# Predictions of a model fitted to DFT for known or invented materials (not first-principles results)

1. NaCd2InTe4 [I-42m], (112) surface: ML-r2SCAN+rVV10 VBM depth below vacuum 5.4 eV